Calculated results with some random noise added

We ran approximate r2SCAN on mobile interstitial K carrying total charge +1 in BN (zinc-blende) and found that its migration barrier (in all three dimensions) is 1.48 eV.

When Ge on Si's site next to a vacancy of Si in β-Si3N4 is calculated with approximate HSE06 (remark: Ge_Si–v_Si(-4) may not be converged; Ge_Si–v_Si can rearrange into a lower defect; v_Si(-4) may not be converged; v_Si can rearrange into a lower defect), the binding energy with the Fermi level at the conduction band's bottom is -2.13 eV.

We ran approximate HSE06 on the nearest-neighbour configuration of Be at a site normally held by C and one Ge atom in place of a host C atom in C in Fd-3m and found that its Fermi-level-dependent binding energy at the conduction band's bottom is -1.49 eV.

We ran approximate HSE06 on Nb on the Hf sublattice as a nearest neighbour of the N interstitial in monoclinic HfO2 (remark: Nb_Hf–N_i(-3) can rearrange into a lower defect; Nb_Hf–N_i can rearrange into a lower defect; N_i(-3) can rearrange into a lower defect; the host may rearrange around N_i(-3); N_i can rearrange into a lower defect) and found that its association energy for Nb_Hf(0) + N_i(-3) → Nb_Hf–N_i(-3) is 0.32 eV.

When Ag(i)(+1) in anatase TiO2 is calculated with approximate HSE06, the energy barrier for diffusion (excluding formation) (in all three dimensions) is 0.71 eV.

We ran approximate HSE06 on O on F's site next to interstitial H in fluorite CaF2 and found that its energy gain upon O_F(-1) + H_i(+1) → O_F–H_i(0) is 2.64 eV.

We ran approximate HSE06 on the V_O-V_O complex in hexagonal La2O3 and found that its binding energy of the -2 complex is 0.09 eV.

When F on N's site next to Mn on Ga's site in wurtzite GaN in P63mc is calculated with approximate HSE06, the binding energy for F_N(+2) + Mn_Ga(0) → F_N–Mn_Ga(+2) is 0.58 eV.

When the nearest-neighbour configuration of a single H interstitial and the V_Si defect in 4H-SiC is calculated with approximate HSE06 (remark: v_Si–H_i can rearrange into a lower defect), the transition level below conduction band (-1/-2) is 0.51 eV.

When the Bi_Ge-P_Ge pair in germanium is calculated with approximate HSE06, the +2/0 level, VBM-referenced is 0.78 eV.

We ran approximate HSE06 on the Cl_O substitutional defect and a single F interstitial on neighbouring sites in monoclinic ZrO2 (remark: the host may rearrange around Cl_O(+3); F_i(+1) can rearrange into a lower defect; F_i can rearrange into a lower defect) and found that its binding energy (Fermi level at the host's own trapped hole's level) is 1 eV.

We ran approximate HSE06 on La at a site normally held by Hf paired with Mg on the Hf sublattice at nearest-neighbour distance in HfZrO4 in Pc (an ordered alloy) and found that its position of the -1/-3 level above the VBM is 1.62 eV.

We ran approximate HSE06 on a complex of arsenic in place of one silicon atom and boron at a silicon site in α-quartz SiO2 and found that its neutral binding energy is 3.74 eV.

We ran approximate HSE06 on calcium substituting for aluminum next to a fluorine atom occupying an oxygen site in α-Al2O3 in R-3c and found that its pair binding energy (Ca_Al(-1) + F_O(+1) → Ca_Al–F_O(0)) is 0.91 eV.

We ran approximate HSE06 on the Al monovacancy immediately neighbouring a single C atom replacing As in cubic AlAs (remark: C_As–v_Al(0) can rearrange into a lower defect; C_As–v_Al can rearrange into a lower defect; v_Al can rearrange into a lower defect) and found that its binding energy (positive if they attract) (between neutral defects) is 0.3 eV.

We ran approximate r2SCAN on vacancy-assisted Sn on Sc sites (with V_Sc) [-2] in bixbyite Sc2O3 and found that its migration barrier (in all three dimensions) is 2.99 eV.

When the nearest-neighbour configuration of a vacancy left by a missing Al atom and one Sr atom in place of a host La atom in rhombohedral LaAlO3 in R-3c is calculated with approximate HSE06 (remark: the host may rearrange around Sr_La–v_Al(0); the host may rearrange around v_Al(+1)), the energy released by the reaction Sr_La(-1) + v_Al(+1) → Sr_La–v_Al(0) is 0.94 eV.

When Li atom at an interstitial site in charge state +1 in Y2O3 (bixbyite) is calculated with approximate r2SCAN, the migration energy (in all three dimensions) is 0.8 eV.

When Li replacing a Be atom in wurtzite BeO is calculated with approximate HSE06, the ε(0/-1) above the valence band maximum is 0.52 eV.

We ran approximate HSE06 on nitrogen at an oxygen site beside a Li_Zn substitution in crystalline InGaZnO4, with Ga and Zn ordered in rows (remark: Li_Zn–N_O(+4) has rearranged away from the named sites; Li_Zn–N_O(+4) may not be converged; N_O(+4) may not be converged) and found that its energy lowering upon pairing, Li_Zn(0) + N_O(+4) → Li_Zn–N_O(+4) is 1.35 eV.

We ran approximate HSE06 on the nearest-neighbour pair of one C atom in an interstitial position and the Sn_Si substitutional defect in silicon and found that its ε(0/-1) above the valence band maximum is 0.16 eV.

We ran approximate r2SCAN on Pd on Ni moving with a neighbouring V_Ni in Ni (fcc) and found that its rate-limiting migration barrier (in all three dimensions) is 1.24 eV.

We ran approximate HSE06 on a vacant tin site next to interstitial hydrogen in rutile SnO2 in P42/mnm (remark: the host may rearrange around v_Sn–H_i(0); v_Sn–H_i can rearrange into a lower defect) and found that its ε(0/-2) − E_V is 2.07 eV.

When F on O's site next to Mo on In's site in bixbyite In2O3 in Ia-3 is calculated with approximate HSE06, the transition level above valence band (+4/+3) is 1.11 eV.

When the Li_Ga-Sn_Ga complex in β-Ga2O3 is calculated with approximate HSE06, the binding energy of the neutral pair is 3.32 eV.

When a nearest-neighbor pair of a H interstitial and substitutional Al on the Mg sublattice in rock-salt MgO is calculated with approximate HSE06, the binding energy (attraction positive) for Al_Mg(+1) + H_i(-1) → Al_Mg–H_i(0) is 1.09 eV.

We ran approximate r2SCAN on the interstitial Zn atom in the 0 charge state in hafnon, HfSiO4 and found that its energy barrier for diffusion (excluding formation) (along [0 0 1]) is 0.76 eV.

When a complex of C substituting for N and Sc on the Al site in w-AlN is calculated with approximate HSE06 (remark: C_N–Sc_Al(+4) may not be converged; C_N(+4) may not be converged), the complex binding energy for total charge +4 is 0.45 eV.

We ran approximate HSE06 on one H atom in an interstitial position immediately neighbouring Li on the Zn sublattice in sphalerite ZnSe and found that its binding energy for Li_Zn(-1) + H_i(+1) → Li_Zn–H_i(0) is 0.76 eV.

We ran approximate HSE06 on a nitrogen atom occupying an arsenic site paired with a selenium atom occupying an arsenic site in zinc-blende GaAs and found that its binding energy for E_F pinned at the valence band's top is -0.17 eV.

When Br(i), q = -1 in WS2 (bulk 2H) is calculated with approximate HSE06 (remark: r2SCAN's barrier changed by -0.40 eV from the smaller supercell to the larger, so it may not be converged in the cell's size), the energy barrier for diffusion (excluding formation) (within the (0 0 1) plane) is 1.6 eV.

We ran approximate HSE06 on a complex of Si substituting for As and a vacant B site in cubic BAs in F-43m and found that its (-1/-2) level measured from the valence band maximum is 0.92 eV.